These calculated values have been blurred a little, so none is exact

Compound	System	Functional	Transition level below conduction band (0/-1) [eV]
monoclinic HfO2	Zr occupying one Hf site and Zr substituting for Hf on neighbouring sites	approximate HSE06	-0.15